# ML estimates for real and hypothetical materials (not first-principles results)

[ML-r2SCAN+rVV10 with HSE06 band edges] cubic NbN(100) deposited on cubic LaN(100) (remark: this method failed a lab check): φ_Bn = -0.52 eV
[ML-r2SCAN+rVV10 with HSE06 band edges] hexagonal Ti(10-10) deposited on cubic ZnSe(110) (remark: this method failed a lab check): φ_Bn = 0.46 eV
[ML-DFT (r2SCAN)] CaPd₄B [P6/mmm]: formation enthalpy = -0.55 eV atom⁻¹
[ML-hybrid DFT (HSE06)] AgAlS₂ [Pna2₁], antisite Al on the S sublattice (remark: further charges may be stable): (0/-) thermodynamic transition level above the valence band edge = 2.35 eV
[ML-r2SCAN with HSE06 band edges] CuGePS [R3m], P on S's site, in the growth that favours it most (remark: further charges may be stable): defect formation enthalpy with the Fermi energy at midgap = 0.71 eV
[ML-DFT (r2SCAN)] Y₃SbO₇ [Cmcm]: electron effective mass = 0.58 mₑ
[ML-HSE06 + SOC] Si₀.₀₉₃₇₅Ge₀.₉₀₆₂₅–MgS heterointerface, coherently strained to (110)-oriented AlAs₀.₅P₀.₅ (remark: this method failed a lab check): CBO (MgS relative to Si₀.₀₉₃₇₅Ge₀.₉₀₆₂₅) = 0.50 eV
[ML-DFT (r2SCAN)] Zr₆Ag₅Ir [Cmmm]: ħω_p = 3.34 eV
[ML-DFT (r2SCAN)] TlBaVO₄ [Pnma]: hole effective mass m_p* = 2.08 mₑ
[ML-r2SCAN+U] MnSiWO₆ [P-31c]: electron effective mass = 1.86 mₑ
[ML-r2SCAN+rVV10 with HSE06 band edges] cubic SrTiO₃(110) with a cubic PbSe(110) overlayer: VBO (PbSe relative to SrTiO₃) = 2.46 eV
[ML-DFT (r2SCAN)] non-crystalline S₄₀As₂₈Sb₁₇Ge₁₅ (remark: a learned potential made the glass): dielectric constant κ (static) = 14.3
[ML-r2SCAN+rVV10] Sb2Se2S [P63mc]: bulk modulus B_0 = 35.0 GPa
[ML-r2SCAN+rVV10] bilayer SbCl3 (remark: this method failed a lab check): ideal work of separation = 0.200 J/m2
[ML-r2SCAN with HSE06's shift] amorphous Al54Ta46 oxide (remark: a learned potential made the glass; this method failed a lab check): predicted optical band gap E_g from the Tauc plot = 4.91 eV
[ML-DFT (r2SCAN)] Zr₂Ga contact to α-Ga₂O₃(11-20): interface energy E_int = -3.89 J/m2